Values estimated by a neural network:

Compound  Space group  Method  Remark  Estimated band gap [eV]
Bi₈PdO₈I₁₂  #12  ML-HSE06 hybrid DFT  -  1.04
LaCuPBr  #166  ML-HSE06 hybrid DFT  -  1.43
CuZnGaSi3S3  C2/m  ML-HSE06 hybrid DFT  -  1.17
RaLa₂Nb₂O₉  #36  ML-HSEsol  -  4.12
Ba₂NdAg₅S₆  #12  ML-HSE06 hybrid DFT  4f levels left out  2.28
Mg3GeN3  R-3  ML-HSE06 hybrid DFT  -  2.21
GeSc₃Sb₅TiO₁₅  #12  an ML model of an optimally tuned hybrid with spin-orbit coupling  -  3.38
LuCeO₂Br₂  #47  ML-HSE06 hybrid DFT  -  3.55
MgMn₂Sb₃Se₉  #29  ML-QSGW  -  1.25
Cu₂Ga₂GeO₇  #4  ML-HSE06 hybrid DFT  -  3.75
SrAlSi5O2N7  C2/c  ML-HSE06 hybrid DFT  -  5.19
C₆H₆N₄  #14  ML-HSE06 hybrid DFT  -  4.20
Bi₂NiO₅  #9  ML-HSE06 hybrid DFT  -  1.24
C22H29BO4  P1  ML-HSE06 hybrid DFT  -  4.40
KNaNiO₂  #66  ML-HSE06 hybrid DFT  -  3.62
HoCu3S3  R-3  ML-HSE06 hybrid DFT  4f levels left out  2.31